1. BaTiRhP2 [I-4m2]: ML-r²SCAN resistivity times mean free path along worst axis 86 ×10⁻¹⁶ Ω m²
2. ScAlHf2N2 [P6_3/mmc]: ML-r²SCAN lowest plasma frequency 3.22 eV
3. NiNpSn2O8 [Cmmm]: ML-r2SCAN+U and HSE06 ionic permittivity 9.4
4. Ba2Pt3AgSr4 [P-4m2]: ML-r²SCAN interband ε2 (1.25 eV) 19.6